Surrogate-model predictions for possibly hypothetical materials (not calculations)

Calculations on Cd8 S8 Si1 Te2 [P-43m] with ML-r2SCAN+rVV10 (remark: without LO-TO splitting) yield a highest Γ-point phonon frequency of 447 cm⁻¹.